Neural-network predictions.

cubic Rb2Pb2Se3 (#199)
functional: ML-r2SCAN+rVV10
G: 6.9 GPa

monoclinic K2TiSi6O15 (#9)
functional: ML-DFT-r2SCAN
G: 40.4 GPa

HgZn17PdTe18 (Pmn21)
functional: ML-DFT-r2SCAN
G: 23.4 GPa

hexagonal LiBa2Ge3 (#191)
functional: ML-DFT-r2SCAN
G: 29.3 GPa

orthorhombic La2PdSn (#38)
functional: ML-DFT-r2SCAN
G: 20.8 GPa

monoclinic PtMoO3 (#12)
functional: ML-r2SCAN+rVV10
G: 58 GPa

trigonal Zn2Ni2TeS3 (#164)
functional: ML-DFT-r2SCAN
G: 23.8 GPa

BaPd3Sn (Imma)
functional: ML-r2SCAN+rVV10
G: 23.6 GPa

Th2PbN2 (I4/mmm)
functional: ML-DFT-r2SCAN
G: 30.7 GPa

monoclinic C4H7N3O4S (#14)
functional: ML-r2SCAN+U
G: 7.5 GPa

monoclinic Tl2SrSb4Si4O20 (#7)
functional: ML-r2SCAN+rVV10
G: 55 GPa

tetragonal Zr5Pt7Se2 (#139)
functional: ML-DFT-r2SCAN
G: 46.2 GPa